Crystal, Space group, Method, Plasma frequency [eV]
monoclinic Sc2Nb4Ga3N3, C2/c, ML-r²SCAN, 2.58
monoclinic Y4RhTe3, P2/c, ML-r²SCAN, 1.64
monoclinic Sc4Tl5Bi2, P2/m, ML-r²SCAN, 3.28
rhombohedral Sc9Ni6Bi3Te4Se18, R3m, ML-r2SCAN+rVV10, 1.19
cubic CaZn, Pm-3m, ML-r²SCAN, 6.52
Ba4RhPd2Zn, P-6m2, ML-r2SCAN+rVV10, 2.31
Mg8Al2ZnPd2Rh4, P-4m2, ML-r²SCAN, 5.26
orthorhombic Ba2RhZn2, Cmce, ML-r²SCAN, 2.62
Ga3Zn4, R-3m, ML-r²SCAN, 9.18
orthorhombic PbTaS4, Pmn21, ML-r2SCAN+rVV10, 2.21
tetragonal CaSiPtGa2, P4/nmm, ML-r²SCAN, 5.30
tetragonal Sr2Al2Ge4B3Pd2W4, I4/mmm, ML-r²SCAN, 3.03